{"compound": "Mn in Ni at 800 K", "method": "ML-r2SCAN", "segregation free energy at grain boundaries (ΔF_seg) [eV]": -0.21}
{"compound": "Bi in Ru at 600 K", "method": "ML-r2SCAN", "segregation free energy at grain boundaries (ΔF_seg) [eV]": -1.05}
{"compound": "Fe in Ag at 750 K", "method": "ML-r2SCAN", "segregation free energy at grain boundaries (ΔF_seg) [eV]": -0.10}
{"compound": "As-doped Cu at 700 K", "method": "ML-r2SCAN", "segregation free energy at grain boundaries (ΔF_seg) [eV]": -0.59}
{"compound": "Te in Cu at 750 K", "method": "ML-r2SCAN", "segregation free energy at grain boundaries (ΔF_seg) [eV]": -0.92}
{"compound": "H-doped Pt at 550 K", "method": "ML-r2SCAN", "segregation free energy at grain boundaries (ΔF_seg) [eV]": -0.14}
{"compound": "Mg-doped Cu at 600 K", "method": "ML-r2SCAN", "segregation free energy at grain boundaries (ΔF_seg) [eV]": -0.46}
{"compound": "W in Ta at 600 K", "method": "ML-r2SCAN", "segregation free energy at grain boundaries (ΔF_seg) [eV]": -0.13}
{"compound": "As in Al at 650 K", "method": "ML-r2SCAN", "segregation free energy at grain boundaries (ΔF_seg) [eV]": -0.48}
{"compound": "Br-doped Rh at 800 K", "method": "ML-r2SCAN", "segregation free energy at grain boundaries (ΔF_seg) [eV]": -1.36}
{"compound": "H in Mo at 400 K", "method": "ML-r2SCAN", "segregation free energy at grain boundaries (ΔF_seg) [eV]": -0.94}
{"compound": "P-doped Cu at 650 K", "method": "ML-r2SCAN", "segregation free energy at grain boundaries (ΔF_seg) [eV]": -0.85}
{"compound": "Nb-doped Al at 900 K", "method": "ML-r2SCAN", "segregation free energy at grain boundaries (ΔF_seg) [eV]": -0.36}
{"compound": "N-doped Al at 850 K", "method": "ML-r2SCAN", "segregation free energy at grain boundaries (ΔF_seg) [eV]": -0.32}
{"compound": "Cr-doped Ni at 400 K", "method": "ML-r2SCAN", "segregation free energy at grain boundaries (ΔF_seg) [eV]": -0.20}
{"compound": "Sn-doped hcp-Co at 750 K", "method": "ML-r2SCAN", "segregation free energy at grain boundaries (ΔF_seg) [eV]": -0.56}
{"compound": "Re-doped Ti at 400 K", "method": "ML-r2SCAN", "segregation free energy at grain boundaries (ΔF_seg) [eV]": -0.43}
{"compound": "Zn-doped Au at 500 K", "method": "ML-r2SCAN", "segregation free energy at grain boundaries (ΔF_seg) [eV]": -0.18}
{"compound": "Ti in Ta at 800 K", "method": "ML-r2SCAN", "segregation free energy at grain boundaries (ΔF_seg) [eV]": -0.40}
{"compound": "Au-doped Ir at 550 K", "method": "ML-r2SCAN", "segregation free energy at grain boundaries (ΔF_seg) [eV]": -0.71}
{"compound": "Br in Ag at 500 K", "method": "ML-r2SCAN", "segregation free energy at grain boundaries (ΔF_seg) [eV]": -0.55}
{"compound": "H-doped Pt at 600 K", "method": "ML-r2SCAN", "segregation free energy at grain boundaries (ΔF_seg) [eV]": -0.14}
{"compound": "Nb-doped Pd at 650 K", "method": "ML-r2SCAN", "segregation free energy at grain boundaries (ΔF_seg) [eV]": -0.09}
{"compound": "Se-doped Al at 450 K", "method": "ML-r2SCAN", "segregation free energy at grain boundaries (ΔF_seg) [eV]": -0.93}